SiTe5 (111) (P2/m, No. 10) was studied in ML-r2SCAN, where its work function equals 4.78 eV.
Within ML-r²SCAN+rVV10 with HSE06 band edges, Pnma SrIn2O4(001) on R-3m RbTmS2(0001) (remark: 4f levels left out) is found to have a VBM of SrIn2O4 relative to RbTmS2 of -3.16 eV.
Within ML-RPBE, Ca4Sc14ZnO26 (001) (Pmmm, No. 47) is found to have a H adsorption energy (RPBE) of 0.55 eV.
Within ML-r²SCAN+U+rVV10, copper germanate (10-11) (R-3, No. 148) is found to have an ionization potential (IP) of 6.90 eV.
Within ML-r²SCAN+rVV10, Cs2RbYbCl6 (Fm-3m, No. 225) is found to have a hole effective mass mh* of 5.7 m_e.
Within ML-r2SCAN, amorphous Si0.75Ca0.19B0.06O1.575N0.137 (remark: a learned potential made the glass) is found to have an εs of 5.91.
Within ML-HSE06, Hf on Tb's site in Tb2S3 (Pnma) (remark: further charges may be stable; 4f levels left out) is found to have a transition level ε(0/+) measured from the VBM of 1.29 eV.
ScTa5C5 (010) (C2/m, No. 12) was studied in ML-RPBE, where its ΔE_ads(CO) at the RPBE level equals -2.22 eV.
Within ML-r²SCAN+U, BaInMo6O12F9 (P-1, No. 2) (remark: without LO-TO splitting) is found to have a maximum zone-center phonon frequency (no LO-TO splitting) of 896 cm^-1.
Within ML-r2SCAN, Sr6PtAg2N (P2_1/c, No. 14) is found to have a shear modulus G of 15.1 GPa.
CaLa4Mg3Fe4O16 (P21) was studied in ML-HSE06, where its estimated energy gap equals 3.76 eV.
Within ML-r2SCAN, paired Ge-on-Rh and Rh-on-Ge antisites in RhGe2 (I4/mmm, No. 139) (charge: 0) is found to have an E_f (close antisite pair) of 1.97 eV.
Ba0.5Pb0.5HfO3/CaPdO3 on YInO3(001) was studied in an ML model of a dielectric-dependent hybrid + SOC (remark: this method failed a lab check), where its CBM of CaPdO3 relative to Ba0.5Pb0.5HfO3 equals -1.07 eV.
Te migration by the vacancy mechanism in Si3Te4PtAu2 (P-3m1) (path: the easiest) was studied in ML-r²SCAN+rVV10 on a learned potential's paths, where its diffusion energy barrier equals 1.15 eV.
a Ru3Tl electrode on amorphous ZrO2 was studied in ML-r2SCAN (remark: a learned potential made the glass), where its W_sep (unrelaxed) equals 0.57 J m-2.
Within ML-r2SCAN, MgTaCoRu (F-43m, No. 216) is found to have a shear modulus G of 97 GPa.
amorphous Sb7Te87S6 was studied in ML-r²SCAN+rVV10 (remark: a learned potential made the glass), where its per-atom formation energy equals 0.10 eV/atom.
monolayer SnS2 contacted by Pt (100) was studied in ML-r²SCAN+rVV10 with HSE06 band edges (remark: this method failed a lab check), where its n-type Schottky barrier height equals 0.40 eV.
Within ML-HSE06, Hf3Ga2N2 (R-3m, No. 166) is found to have an estimated energy gap of 0.00 eV.
HfNb (110) (P4/nmm, No. 129) was studied in ML-r2SCAN, where its specific surface energy equals 1.94 J m-2.
Hf4ZnN2 (011) (Cmcm, No. 63) was studied in ML-r²SCAN+rVV10, where its work function equals 3.64 eV.
the In0.625Al0.0625Ga0.3125As/Cd0.375Mg0.625S0.9375Se0.0625 heterojunction on InP(110) was studied in ML-HSE06 + SOC (remark: this method failed a lab check), where its CBM of Cd0.375Mg0.625S0.9375Se0.0625 relative to In0.625Al0.0625Ga0.3125As equals 0.54 eV.
Interstitial H in MgSe2O5 (Pbcn) was studied in ML-r²SCAN with HSE06 band edges (remark: further charges may be stable), where its transition level ε(0/+) measured from the VBM equals 2.48 eV.
TlB4As2PO12 (R-3c, No. 167) was studied in ML-r²SCAN+rVV10, averaged at 300 K, where its direction-averaged hole mass equals 3.00 m_e.
YMoTiC (F-43m) was studied in ML-r2SCAN, where its estimated energy gap equals 0.00 eV.
Within ML-r²SCAN+rVV10 with HSE06 band edges, an Au (111) coating on CaZrO3 (001) is found to have an n-type Schottky barrier height of 2.66 eV.
Within ML-r²SCAN+rVV10, the (010) surface of Ag4SiSe4 (Cm) is found to have a specific surface energy of 0.46 J m-2.
Within ML-r²SCAN+rVV10 with HSE06 band edges, the cubic Fe3Si (111)/trigonal MgBr2 (0001) interface (remark: this method failed a lab check) is found to have an n-type Schottky barrier height of 0.56 eV.
Within ML-r2SCAN, LaMgO2 (101) (P4/mmm, No. 123) is found to have an adsorption energy of NH3 calculated with the r²SCAN functional of -1.03 eV.
K2SnPb3Se8 (Pnnm, No. 58) was studied in ML-r²SCAN+rVV10, where its heat of formation equals -0.67 eV/atom.
amorphous Ga10As3La87 was studied in ML-r²SCAN with HSE06's shift (remark: a learned potential made the glass; this method failed a lab check), where its estimated Tauc gap equals 2.18 eV.
A neutral N vacancy in LaSiN (R-3m) (N-rich) was studied in ML-r2SCAN, where its energy of formation equals 2.54 eV.